Output of a DFT surrogate for possibly hypothetical materials (not calculations):

With ML-r2SCAN meta-GGA, we obtain for Y2Pd4ZnAl3 (P-4m2, no. 115) a ħω_p of 4.85 eV.

With ML-r2SCAN+rVV10, we obtain for the (331) ScPt4Ag surface (F-43m, no. 216) a WF of 4.69 eV.